| compound | space group | theory | modulus of rigidity [GPa] |
|---|---|---|---|
| InGa7Sb8 | F-43m | ML-r2SCAN | 32.3 |
| NiTm2Ge6 | Cmce, no. 64 | ML-r2SCAN | 71 |